crystalline Ru₃Rh/Al₂O₃; ML-r2SCAN (remark: a learned potential made the glass); ideal work of separation with unrelaxed surfaces 1.29 J m⁻²
crystalline PtN/Al₂O₃; ML-r2SCAN (remark: a learned potential made the glass); ideal work of separation with unrelaxed surfaces 1.46 J m⁻²
Fe₃Bi/SiO₂; ML-r2SCAN (remark: a learned potential made the glass); ideal work of separation with unrelaxed surfaces 0.05 J m⁻²
Zr/HfSiO₄, with 7 interfacial O atoms per nm²; ML-r2SCAN (remark: a learned potential made the glass); ideal work of separation with unrelaxed surfaces 2.04 J m⁻²
crystalline Pt₃Lu/Al₂O₃; ML-r2SCAN (remark: a learned potential made the glass); ideal work of separation with unrelaxed surfaces 2.15 J m⁻²
ScY/HfO₂; ML-r2SCAN (remark: a learned potential made the glass); ideal work of separation with unrelaxed surfaces 4.16 J m⁻²
crystalline Hf3NbN4 on amorphous SiO2; ML-r2SCAN (remark: a learned potential made the glass); ideal work of separation with unrelaxed surfaces 0.56 J m⁻²
MoTa/ZrO₂, with 2 interfacial O atoms per nm²; ML-r2SCAN (remark: a learned potential made the glass); ideal work of separation with unrelaxed surfaces 3.40 J m⁻²
largely disordered AlBe/Al₂O₃; ML-r2SCAN (remark: a learned potential made the glass); ideal work of separation with unrelaxed surfaces 2.07 J m⁻²
Hf₃Cr/ZrO₂; ML-r2SCAN (remark: a learned potential made the glass); ideal work of separation with unrelaxed surfaces 4.35 J m⁻²
crystalline AuAl/HfO₂, with 4.5 interfacial O atoms per nm²; ML-r2SCAN (remark: a learned potential made the glass); ideal work of separation with unrelaxed surfaces 3.66 J m⁻²
Cu₃W/ZrO₂, with 4.5 interfacial O atoms per nm²; ML-r2SCAN (remark: a learned potential made the glass); ideal work of separation with unrelaxed surfaces 2.78 J m⁻²
crystalline Re/HfSiO₄; ML-r2SCAN (remark: a learned potential made the glass); ideal work of separation with unrelaxed surfaces 1.24 J m⁻²
RuNi on amorphous SiO2; ML-r2SCAN (remark: a learned potential made the glass); ideal work of separation with unrelaxed surfaces 0.75 J m⁻²
Os3Mg on amorphous ZrO2; ML-r2SCAN (remark: a learned potential made the glass); ideal work of separation with unrelaxed surfaces 2.77 J m⁻²
BaPt/ZrO₂, with 7 interfacial O atoms per nm²; ML-r2SCAN (remark: a learned potential made the glass); ideal work of separation with unrelaxed surfaces 2.71 J m⁻²